ML estimates for possibly hypothetical materials (not calculations):

Calculations on GdZn2CuAsO7 in Pnma with ML-r2SCAN+rVV10 yield a cohesive energy of 4.82 eV per atom.
With ML-DFT (r2SCAN), we obtain for Tm5Tl3Co12Ag3Ge3 in I4/mcm a cohesive energy of 4.17 eV per atom.
With ML-DFT (r2SCAN), we obtain for Sr2CaReO6 in Fm-3m a cohesive energy of 5.77 eV per atom.
With ML-DFT (r2SCAN), we obtain for TiTa5W2 in I4/mmm a cohesive energy of 7.59 eV per atom.
Calculations on Sc4ZrSbN in Cmcm with ML-r2SCAN+rVV10 yield a cohesive energy of 5.35 eV per atom.
With ML-DFT (r2SCAN), we obtain for La3CoH in Pm-3m a cohesive energy of 3.88 eV per atom.
Calculations on Al17O21N3 in Cm with ML-r2SCAN+rVV10 yield a cohesive energy of 6.45 eV per atom.
Calculations on CdZrS2 in P63/mmc with ML-DFT (r2SCAN) yield a cohesive energy of 4.46 eV per atom.
With ML-DFT (r2SCAN), we obtain for AlZnInSe4 in R-3c a cohesive energy of 3.33 eV per atom.
With ML-DFT (r2SCAN), we obtain for La4Zn3Bi in Pm a cohesive energy of 3.32 eV per atom.
With ML-DFT (r2SCAN), we obtain for Sc3FeAg2 in Cmmm a cohesive energy of 3.90 eV per atom.
With ML-r2SCAN+rVV10, we obtain for Si7H5BrCl2O2 in Cm a cohesive energy of 3.99 eV per atom.
With ML-DFT (r2SCAN), we obtain for Sn3Rh7 in C2/m a cohesive energy of 5.11 eV per atom.
With ML-DFT (r2SCAN), we obtain for LaYTe2Ir2 in Pnma a cohesive energy of 5.49 eV per atom.
Calculations on La4CuSb3 in P-43m with ML-r2SCAN+rVV10 yield a cohesive energy of 4.78 eV per atom.
Calculations on Ti3Co4Sb4 in Pm with ML-DFT (r2SCAN) yield a cohesive energy of 4.24 eV per atom.
With ML-r2SCAN+rVV10, we obtain for Rb2Sc2USe6 in C2/m a cohesive energy of 4.74 eV per atom.
Calculations on KTh2TeSe2 in P-3m1 with ML-DFT (r2SCAN) yield a cohesive energy of 4.99 eV per atom.
Calculations on Mg2PtGe3 in Fmmm with ML-DFT (r2SCAN) yield a cohesive energy of 3.79 eV per atom.
With ML-DFT (r2SCAN), we obtain for Ba2Sr2AgPd5 in P4/mmm a cohesive energy of 3.61 eV per atom.
With ML-DFT (r2SCAN), we obtain for Ag2NiBS4 in I-4 a cohesive energy of 3.80 eV per atom.
With ML-DFT (r2SCAN), we obtain for La2ZnO4 in I4/mmm a cohesive energy of 5.98 eV per atom.
With ML-r2SCAN+rVV10, we obtain for Cu4Sn5 in P4/mmm a cohesive energy of 3.65 eV per atom.
Calculations on Ti5NiRh4 in P4/mmm with ML-DFT (r2SCAN) yield a cohesive energy of 5.67 eV per atom.